ML estimates for known or invented materials (not calculations):

amorphous Hf91La5Ba4 oxynitride with 50% N was studied in ML-r2SCAN with HSE06's shift (remark: a learned potential made the glass; this method failed a lab check), where its predicted Tauc gap equals 3.2 eV.
Within ML-r2SCAN with HSE06's shift, amorphous Ge42Se41Te17 (remark: a learned potential made the glass; this method failed a lab check) is found to have a predicted Tauc gap of 0.8 eV.
Within ML-r2SCAN with HSE06's shift, amorphous Si27S32Se41 (remark: a learned potential made the glass; this method failed a lab check) is found to have a predicted Tauc gap of 2.6 eV.
amorphous Hf₀.₅₂Ta₀.₃₅Y₀.₁₃O₂.₁₁ was studied in ML-r2SCAN with HSE06's shift (remark: a learned potential made the glass; this method failed a lab check), where its predicted Tauc gap equals 4.9 eV.
amorphous Sb₈Se₃₆Te₅₆ was studied in ML-r2SCAN with HSE06's shift (remark: a learned potential made the glass; this method failed a lab check), where its predicted Tauc gap equals 0.6 eV.
Within ML-r2SCAN with HSE06's shift, amorphous Si83Zr11Ni6 oxynitride with 37% N (remark: a learned potential made the glass; this method failed a lab check) is found to have a predicted Tauc gap of 4.0 eV.
amorphous Zr₀.₅Si₀.₂₇P₀.₂₃O₂.₁₁₅ was studied in ML-r2SCAN with HSE06's shift (remark: a learned potential made the glass; this method failed a lab check), where its predicted Tauc gap equals 5.6 eV.
amorphous La₆₁Sb₂₆Se₁₃ was studied in ML-r2SCAN with HSE06's shift (remark: a learned potential made the glass; this method failed a lab check), where its predicted Tauc gap equals 2.3 eV.
amorphous Al₀.₅Ta₀.₄₃Ti₀.₀₇O₁.₉₆₅ was studied in ML-r2SCAN with HSE06's shift (remark: a learned potential made the glass; this method failed a lab check), where its predicted Tauc gap equals 4.6 eV.
Within ML-r2SCAN with HSE06's shift, amorphous As₁₅Ge₁₁Si₁₉Te₅₅ (remark: a learned potential made the glass; this method failed a lab check) is found to have a predicted Tauc gap of 0.8 eV.
Within ML-r2SCAN with HSE06's shift, amorphous Ge₁₀Sb₁₆Se₇₄ (remark: a learned potential made the glass; this method failed a lab check) is found to have a predicted Tauc gap of 1.5 eV.
amorphous Ge₇Sb₃₃Te₆₀ was studied in ML-r2SCAN with HSE06's shift (remark: a learned potential made the glass; this method failed a lab check), where its predicted Tauc gap equals 0.7 eV.